Machine-learning estimates for real and hypothetical materials (not calculations)

Cu2Si4Bi3S12 (Pc)
functional: ML-HSE06+D3
estimated band gap: 1.49 eV

TiTaF7 (I4mm)
functional: ML-HSE
estimated band gap: 2.02 eV

Na7PbPd4H24 (Fmm2)
functional: ML-HSEsol
estimated band gap: 0.00 eV

BaSr7Ti4Tc4O24 (P4/mmm)
functional: ML-GW (G0W0 from HSE06)
estimated band gap: 2.30 eV

Be2PbW (P6_3/mmc)
functional: ML-HSE
estimated band gap: 0.00 eV

ThOTe (I4/mmm)
functional: ML-HSE
estimated band gap: 1.01 eV

Ba6CrBiH2N4O4 (C2/c)
functional: ML-HSE
estimated band gap: 1.25 eV

CaSi2S5 (Pca2_1)
functional: ML-HSE
estimated band gap: 3.93 eV